Crystal, Symmetry, Case, Functional, Remark, Result
NaSrTlBr6, P-31c, -, ML-r2SCAN+rVV10, -, predicted direct band gap 1.98 eV
Sc6SiC4, Pbam, -, ML-r²SCAN, -, predicted E_gap with SO coupling 0.00 eV
Ti3AlCr6C12N2, I-4m2, -, ML-r²SCAN, -, Fermi-level spin polarization magnitude 1.3 %
KBrF2, P63/mmc, -, ML-r²SCAN, -, electron density-of-states effective mass 1.01 mₑ
ordered Hg0.5Zn0.5Se, I-42d, -, ML-r2SCAN+rVV10 and r2SCAN, -, C11 75 GPa
EuGd2S4, I-42d, -, ML-r²SCAN, -, C66 36.0 GPa
Ba6Cr13Ge14Pd3C2, P-4, -, ML-r²SCAN, -, hyperbolic spectral bandwidth Δ(ħω) 0.000 eV
BiYS3, P21/m, -, ML-r2SCAN+rVV10 and r2SCAN, -, h⁺ polaron eff. mass 1.20 mₑ
Zn2Si, Pnma, -, ML-r²SCAN, -, net magnetic moment μ 0.000 Bohr magnetons per atom
"amorphous silicon boron barium aluminum oxide (B/(Si+B+Ba+Al) = 0.23, Ba/(Si+B+Ba+Al) = 0.07, Al/(Si+B+Ba+Al) = 0.06)", -, -, ML-r2SCAN+rVV10, a learned potential made the glass, average coordination number of the cations 4.00
BaZn2P2, P-3m1, -, ML-r2SCAN+rVV10, -, m_h (∥ ab) 0.34 mₑ
Rb2NaNpCl6, P-1, -, ML-r2SCAN shifted to the HSE06 gap, -, double refraction for 589 nm light 0.0143
Sr3Nb6V2Cu6S, Amm2, -, ML-r²SCAN, -, C66 48.3 GPa
Li2Tl2ThS4, C2/m, at 300 K, ML-r²SCAN, -, percentage of κ_lat carried by phonon coherences 18.5
GeSi, F-43m, V on Ge's site, "ML-r2SCAN, against HSE06's band edges", -, depth of the defect's deepest level from the nearer band edge 0.354 eV
CuNiPdO4, Pmm2, -, ML-r2SCAN+U, -, largest phonon band gap 5 cm-1